# Output of a DFT surrogate

| Formula | Theory | Remark | Schottky barrier height for electrons [eV] |
|---|---|---|---|
| Bi2Te3 monolayer in contact with ZrC(100) | ML-r²SCAN+rVV10 with HSE06 band edges | this method failed a lab check | -0.8 |
| monolayer SnSe2 on RuO2(110) | ML-r²SCAN+rVV10 with HSE06 band edges | this method failed a lab check | 0.4 |
| monolayer PdS2 on W(111) | ML-r²SCAN+rVV10 with HSE06 band edges | this method failed a lab check | 1.3 |
| ZrS2 monolayer in contact with Cr(110) | ML-r²SCAN+rVV10 with HSE06 band edges | this method failed a lab check | 0.6 |
| MoTe2 monolayer in contact with Mo(111) | ML-r²SCAN+rVV10 with HSE06 band edges | this method failed a lab check | 0.6 |
| arsenene monolayer in contact with Ti(10-10) | ML-r²SCAN+rVV10 with HSE06 band edges | this method failed a lab check | 1.4 |
| MoSi2N4 monolayer in contact with HfSiS | ML-r²SCAN+rVV10 with HSE06 band edges | this method failed a lab check | 1.2 |
| TiS3 monolayer in contact with IrO2(110) | ML-r²SCAN+rVV10 with HSE06 band edges | this method failed a lab check | 0.1 |